Source of all values: a machine-learned model estimating the named method's output, not calculations or measurements. Some random noise has been added.

System: the Co-on-In substitution directly beside the W interstitial in bixbyite In2O3; functional: estimated HSE06; association energy (energy released on pairing, with all species neutral): 3.3 eV.
When a single Zn interstitial sitting between the Zn film and the Si(001) surface (remark: an idealized interface) is treated with estimated r2SCAN, the interfacial dopant segregation energy is about -2.09 eV.
The value we adopt for the estimated r2SCAN separation energy per unit area (after relaxation, impurity kept on the side that minimizes the energy) of an interface holding 9.7e14 F atoms per square centimetre between Bi(0001) and Ta-ended aluminium diboride-type TaB2(0001) (remark: not checked against measurements) is 0.26 J/m2.
The estimated HSE06 result for the stepwise interstitial binding energy of the Ti interstitial added to the vacancy-dopant cluster B3V in germanium (remark: all defects neutral) is about 4.4 eV.
Entry for an extra Sc atom between lattice sites located at the Ge(001)/NiAs2 (relaxed from COD 9012572) boundary (remark: an idealized interface): estimated r2SCAN interface segregation energy = -3.1 eV.
System: the 1NN complex of Zn occupying one Ga site with one Si atom in place of a host Sb atom in GaSb; functional: estimated HSE06; neutral complex binding energy: 0.3 eV.
Using estimated r2SCAN, we find that the relaxed work of adhesion for the Be(0001)/rhombohedral MoB2-type MoB2(10-14) interface after the addition of an amount of O equivalent to 1/4 ML (remark: not checked against measurements) is 1.36 J/m2.
We report the estimated r2SCAN segregation energy (minimum dopant energy over interface sites minus its energy within the semiconductor) for the W/SiGe(110) interface with the Ti_i defect (remark: an idealized interface) as about -2.9 eV.
The estimated HSE06 value of the pairwise binding energy for Si substituting for Cd immediately neighbouring Se at a site normally held by Te in zinc-blende CdTe (remark: all defects neutral) is 0.4 eV.
